All values below are estimates from a machine-learned model of what the named method would give, not calculations or measurements. Some random noise has been added.

Checked the ML-predicted HSE06 neutral-pair binding energy for one Ni atom in place of a host Ti atom as a nearest neighbour of one Zn atom in an interstitial position in tetragonal SrTiO3 and got 4.0 eV.
ML-predicted r2SCAN | Te on a host lattice site at the interface of Nb on Si(001) (remark: an idealized interface) | segregation energy (dopant energy at the best interface site minus that inside the semiconductor) | -2.18 eV
Going by ML-predicted HSE06, the pair binding energy (energy of the isolated neutral defects minus that of the neutral pair) for the 1NN complex of Ba on the Ge sublattice with the C interstitial in Ge (Fd-3m) should be 1.6 eV.
We report the ML-predicted HSE06 pairing energy (isolated neutral defects minus neutral pair, positive if bound) for one La atom in place of a host Si atom paired with a single Ge vacancy at nearest-neighbour distance in SiGe, ordered as zinc blende (the real alloy is random) as 2.8 eV.
ML-predicted HSE06 | one B atom in place of a host Sn atom paired with S occupying one O site at nearest-neighbour distance in SnO (P4/nmm) | binding energy (energy released when two neutral defects form a neutral pair) | about 0.4 eV
What does ML-predicted HSE06 give for the binding energy (energy released when two neutral defects form a neutral pair) of the Sr-on-Ge substitution in the first coordination shell of substitutional S in germanium? 2.67 eV.
